ML estimates for known or invented materials (not simulated directly)

hexagonal Er3CuSnS7 [P63], nitrogen substituting for tin / ML-HSE (remark: further charges may be stable; 4f levels left out) / (-/0) acceptor level above the valence band 1.17 eV
monoclinic Li3PSe3As [Cm], missing lithium atom / ML-r2SCAN with HSE06 band edges (remark: further charges may be stable) / (-/0) acceptor level above the valence band 0.61 eV
Cu2CdGeS4 [I-42m], Cu on Cd's site / ML-r2SCAN with HSE06 band edges (remark: further charges may be stable) / (-/0) acceptor level above the valence band 0.17 eV
triclinic CaZrGeO5 [P-1], lithium substituting for calcium / ML-HSE (remark: further charges may be stable) / (-/0) acceptor level above the valence band 1.10 eV
orthorhombic CaC2O4 (calcium oxalate) [Pmna], nitrogen substituting for oxygen / ML-r2SCAN with HSE06 band edges (remark: further charges may be stable) / (-/0) acceptor level above the valence band 3.16 eV
Bi2CuSbO6 [P21/c], N on O's site / ML-DD-RSH-CAM (remark: further charges may be stable) / (-/0) acceptor level above the valence band 1.63 eV
trigonal ordered Mg0.5Cd0.5Se [P3m1], lithium substituting for cadmium / ML-r2SCAN+rVV10 with HSE06 band edges (remark: further charges may be stable) / (-/0) acceptor level above the valence band 0.46 eV
triclinic GeN [P-1], interstitial nitrogen / ML-HSE (remark: further charges may be stable) / (-/0) acceptor level above the valence band 0.93 eV
tetragonal Ag2GaBSe4 [I-4], missing silver atom / ML-HSE (remark: further charges may be stable) / (-/0) acceptor level above the valence band 0.04 eV
monoclinic Ge(SeO3)2 [P21/c], interstitial hydrogen / ML-HSE (remark: further charges may be stable) / (-/0) acceptor level above the valence band 4.14 eV
Y2Cr4O15 [P21/c], Cr on Y's site / ML-HSE (remark: further charges may be stable) / (-/0) acceptor level above the valence band 2.98 eV
BiSbO4 [C2/c], Si on Sb's site / ML-r2SCAN with HSE06 band edges (remark: further charges may be stable) / (-/0) acceptor level above the valence band 1.21 eV
ZnMoO4 [P21/c], O vacancy / ML-DD-RSH-CAM (remark: further charges may be stable) / (-/0) acceptor level above the valence band 5.82 eV
rhombohedral ordered Ca0.25Sr0.75SiO3 [R32], missing oxygen atom / ML-r2SCAN with HSE06 band edges (remark: further charges may be stable) / (-/0) acceptor level above the valence band 6.21 eV
monoclinic KCs4AsSe4 [P21], missing cesium atom / ML-HSE (remark: further charges may be stable) / (-/0) acceptor level above the valence band 0.59 eV
Ca2TaN3 [Cmc21], N vacancy / ML-DD-RSH-CAM (remark: further charges may be stable) / (-/0) acceptor level above the valence band 4.00 eV
CsH5I2O6F4 [P21/c], In on Cs's site / ML-HSE (remark: further charges may be stable) / (-/0) acceptor level above the valence band 4.15 eV
CuRhO2 [R-3m], Rh vacancy / ML-HSE (remark: further charges may be stable) / (-/0) acceptor level above the valence band 0.93 eV
ZrRhSb [F-43m], N on Sb's site / ML-r2SCAN with HSE06 band edges (remark: further charges may be stable) / (-/0) acceptor level above the valence band 0.59 eV
orthorhombic GeS2 (germanium(IV) sulfide) [Fdd2], antimony substituting for germanium / ML-r2SCAN+rVV10 with HSE06 band edges (remark: further charges may be stable) / (-/0) acceptor level above the valence band 2.03 eV
HfSiO4 [I41/amd], Al on Si's site / ML-PBE0 (remark: further charges may be stable) / (-/0) acceptor level above the valence band 1.12 eV
AgSb2InS5 [Cmc21], In on Sb's site / ML-r2SCAN with HSE06 band edges (remark: further charges may be stable) / (-/0) acceptor level above the valence band 0.98 eV
tetragonal Ag2HgSiS4 [I-42m], platinum substituting for mercury / ML-r2SCAN with HSE06 band edges (remark: further charges may be stable) / (-/0) acceptor level above the valence band 1.11 eV
monoclinic ordered Sc2Se0.5S2.5 [C2/m], iron substituting for scandium / ML-r2SCAN with HSE06 band edges (remark: further charges may be stable) / (-/0) acceptor level above the valence band 0.83 eV
cubic ScNiBi [F-43m], vanadium substituting for bismuth / ML-HSE (remark: further charges may be stable) / (-/0) acceptor level above the valence band 0.04 eV
orthorhombic MgSiN2 (magnesium silicon nitride) [Pna21], lithium substituting for magnesium / ML-HSE (remark: further charges may be stable) / (-/0) acceptor level above the valence band 0.71 eV
BaYAgTe3 [Cmcm], Sb on Te's site / ML-HSE (remark: further charges may be stable) / (-/0) acceptor level above the valence band 0.19 eV
orthorhombic Sr2ZnS3 [Pnma], phosphorus substituting for sulfur / ML-r2SCAN with HSE06 band edges (remark: further charges may be stable) / (-/0) acceptor level above the valence band 1.32 eV
orthorhombic SrSO4 (strontium sulfate) [Pnma], sodium substituting for strontium / ML-r2SCAN with HSE06 band edges (remark: further charges may be stable) / (-/0) acceptor level above the valence band 1.53 eV
rhombohedral CsTl2InF6 [R-3m], magnesium substituting for indium / ML-r2SCAN with HSE06 band edges (remark: further charges may be stable) / (-/0) acceptor level above the valence band 1.90 eV
monoclinic Mg3TeS2 [Cc], nitrogen substituting for sulfur / ML-r2SCAN with HSE06 band edges (remark: further charges may be stable) / (-/0) acceptor level above the valence band 0.77 eV
monoclinic LuTaO4 (lutetium tantalate) [P2/c], missing lutetium atom / ML-HSE (remark: further charges may be stable) / (-/0) acceptor level above the valence band 1.34 eV